Output of a DFT surrogate for real and hypothetical materials.

ML-r2SCAN with HSE06 band edges run on Er5Si3 on Ga2AsP(001) (remark: this method failed a lab check; 4f levels left out) finished: E_c − E_F at the interface = 0.71 eV
ML-r2SCAN with HSE06 band edges run on Lu/6H-SiC(0001) interface (remark: this method failed a lab check) finished: E_c − E_F at the interface = 1.07 eV
ML-r2SCAN with HSE06 band edges run on Sc₂Pt/GaN(0001) interface (remark: this method failed a lab check) finished: E_c − E_F at the interface = 0.73 eV
ML-r2SCAN with HSE06 band edges run on Ta2Ni on ZnO(10-10) (remark: this method failed a lab check) finished: E_c − E_F at the interface = -0.25 eV
ML-r2SCAN with HSE06 band edges run on InBi/3C-SiC(100) interface (remark: this method failed a lab check) finished: E_c − E_F at the interface = 0.52 eV
ML-r2SCAN with HSE06 band edges run on V₅Si₃/GaAs(100) interface (remark: this method failed a lab check) finished: E_c − E_F at the interface = 0.63 eV
ML-r2SCAN with HSE06 band edges run on YIr₂/GaN(0001̄) interface (remark: this method failed a lab check) finished: E_c − E_F at the interface = 0.29 eV
ML-r2SCAN with HSE06 band edges run on TiNi₂Ga/H-terminated diamond(100) interface (remark: this method failed a lab check) finished: E_c − E_F at the interface = 4.91 eV
ML-r2SCAN with HSE06 band edges run on La₃Sn₇/Ge(110) interface (remark: this method failed a lab check) finished: E_c − E_F at the interface = 0.63 eV
ML-r2SCAN with HSE06 band edges run on PtTe₂/InAlP₂(001) interface (remark: this method failed a lab check) finished: E_c − E_F at the interface = 1.29 eV
ML-r2SCAN with HSE06 band edges run on Zr₂Ni/BeTe(110) interface (remark: this method failed a lab check) finished: E_c − E_F at the interface = 1.38 eV
ML-r2SCAN with HSE06 band edges run on Nb₃Au/AlSb(001) interface (remark: this method failed a lab check) finished: E_c − E_F at the interface = 0.99 eV
ML-r2SCAN with HSE06 band edges run on MoPt₂Si₃/AlGaN₂(0001) interface (remark: this method failed a lab check) finished: E_c − E_F at the interface = 1.47 eV
ML-r2SCAN with HSE06 band edges run on Mo₃Ga/GaN(0001) interface (remark: this method failed a lab check) finished: E_c − E_F at the interface = 0.88 eV
ML-r2SCAN with HSE06 band edges run on ScGa/diamond(100) interface (remark: this method failed a lab check) finished: E_c − E_F at the interface = 3.96 eV
ML-r2SCAN with HSE06 band edges run on ScRh/AlN(0001) interface (remark: this method failed a lab check) finished: E_c − E_F at the interface = 2.55 eV
ML-r2SCAN with HSE06 band edges run on HfSi₂/Ge(110) interface (remark: this method failed a lab check) finished: E_c − E_F at the interface = 0.52 eV
ML-r2SCAN with HSE06 band edges run on TiSi₂/GaN(101̄0) interface (remark: this method failed a lab check) finished: E_c − E_F at the interface = 0.59 eV
ML-r2SCAN with HSE06 band edges run on Hf₅Si₃/Si(111) interface (remark: this method failed a lab check) finished: E_c − E_F at the interface = 0.43 eV
ML-r2SCAN with HSE06 band edges run on LaGe/4H-SiC(0001) interface (remark: this method failed a lab check) finished: E_c − E_F at the interface = 0.99 eV
ML-r2SCAN with HSE06 band edges run on Hf₅Si₃/AlGaN₂(101̄0) interface (remark: this method failed a lab check) finished: E_c − E_F at the interface = 1.45 eV
ML-r2SCAN with HSE06 band edges run on PdSi/diamond(110) interface (remark: this method failed a lab check) finished: E_c − E_F at the interface = 4.36 eV
ML-r2SCAN with HSE06 band edges run on NbPt₂/GaAs(110) interface (remark: this method failed a lab check) finished: E_c − E_F at the interface = 0.60 eV
ML-r2SCAN with HSE06 band edges run on ScB12 on GaAs(001) (remark: this method failed a lab check) finished: E_c − E_F at the interface = 0.41 eV